# Predictions of a model fitted to DFT for possibly hypothetical materials (not calculations)

[ML-r²SCAN+rVV10] Pd3Cu2Te4 [Cm]: shear modulus = 21 GPa
[ML-DFT (r2SCAN)] Mg3Fe on a-Al2O3 (remark: a learned potential made the glass): unrelaxed work of separation = 1.5 J/m²
[ML-HSE06 + spin-orbit coupling] Al0.6875In0.3125P/Ga0.4375Al0.5625As on Ge(110) (remark: this method failed a lab check): electron barrier from the first layer into the second = 0.3 eV
[ML-r²SCAN+rVV10 with HSE06 band edges] Ar(100)/cubic C(111) heterointerface, fit 4: valence offset (film less substrate) = -3.6 eV